According to ML-r2SCAN, monoclinic Zn4TiTe3O12 [Cm] has a r2SCAN electronic dielectric constant of 4.18.
At the ML-r2SCAN level, amorphous B0.75Sr0.25OxNy (N/(N+O) = 0.67) (remark: a learned potential made the glass) shows a dielectric constant κ (static) of 8.3.
According to ML-r2SCAN+U, hexagonal CuSc3O5 [P6_3/mmc] has a shear modulus G of 48.6 GPa.
According to ML-r2SCAN with HSE06's shift, amorphous Al60Mg25B15 oxide (remark: a learned potential made the glass; this method failed a lab check) has a predicted Tauc gap energy ET of 5.46 eV.
According to ML-r2SCAN with HSE06's shift, amorphous Sr0.6Si0.3Zr0.1O1.4 (remark: a learned potential made the glass; this method failed a lab check) has a predicted Tauc gap energy ET of 5.38 eV.
According to ML-r2SCAN, monoclinic CaSbS2F [P2_1] has a r2SCAN electronic dielectric constant of 6.91.
According to ML-r2SCAN+U and HSE06, tetragonal Cs2MnF5 [P4/mmm] has a high-frequency dielectric constant of 2.13.
According to ML-r2SCAN+rVV10 with HSE06 band edges, chalcopyrite CuAlTe2(110) deposited on monazite-type LaVO4(010), coincidence cell 2 has a band offset VBM(CuAlTe2) − VBM(LaVO4) of 3.89 eV.